Rough figures, taken from calculations and perturbed at random

approximate HSE06 run on monoclinic HfO2, Sr_Hf-W_Hf pair finished: pair binding energy (Sr_Hf(-2) + W_Hf(0) → Sr_Hf–W_Hf(-2)) = 0.12 eV
approximate HSE06 run on wurtzite GaN, 1NN complex of the As_N substitutional defect with P substituting for N finished: defect-pair binding energy for As_N(+1) + P_N(0) → As_N–P_N(+1) = 0.85 eV